monoclinic ordered MgSnAs₀.₅P₁.₅ in C2, monoclinic
functional: ML-DFT-r2SCAN
mean lattice thermal conductivity with one isotope of each element at 300 K by the Boltzmann equation in r2SCAN: 15.6 W/(m K)

SnMnSbO6 in P42nm, at 300 K
functional: ML-r2SCAN+U
isotopically pure lattice thermal conductivity: 23.0 W/(m K)

tetragonal ordered Mg₀.₅Zn₀.₅S in I4̄2d, tetragonal, temperature: 300
functional: ML-DFT-r2SCAN
mean lattice thermal conductivity with one isotope of each element at 300 K by the Boltzmann equation in r2SCAN: 16.1 W/(m K)

monoclinic Cu₃(CO₃)₂(OLi)₂ in P2₁/c, monoclinic, evaluated at temperature T = 300 K
functional: ML-DFT-r2SCAN
isotopically pure lattice thermal conductivity: 2.71 W/(m K)

HgBe7Te8 in Aea2, temperature: 300
functional: ML-DFT-r2SCAN
mean lattice thermal conductivity with one isotope of each element at 300 K by the Boltzmann equation in r2SCAN: 8.0 W/(m K)

hexagonal Al₃BC₃ in P6₃cm, hexagonal, evaluated at temperature T = 300 K
functional: ML-DFT-r2SCAN
isotopically pure lattice thermal conductivity: 50 W/(m K)

orthorhombic Ca₂(PO₄)Cl in Pbcm, orthorhombic, evaluated at temperature T = 300 K
functional: ML-DFT-r2SCAN
isotopically pure lattice thermal conductivity: 2.53 W/(m K)

tetragonal PmAsO₄ in I4₁/a, tetragonal
functional: ML-DFT-r2SCAN
mean lattice thermal conductivity with one isotope of each element at 300 K by the Boltzmann equation in r2SCAN: 8.7 W/(m K)